A fitted model's guesses (not simulated directly)

Calculations on a (001)-oriented CsInH₄ surface [Pnma] with ML-DFT (r2SCAN) yield an ionisation energy of 6.26 eV.
With ML-DFT (r2SCAN), we obtain for the (2-1-12) surface of Ta2C [P-31m] a work function φ of 3.73 eV.
Calculations on CaTa4CoRh2S4 [Cmcm] with ML-DFT (r2SCAN) yield a shear modulus of 56 GPa.
With ML-DFT (r2SCAN), we obtain for Zr₂Pd deposited on Cd₂SeTe(110) an interface energy per unit area of -0.04 J/m².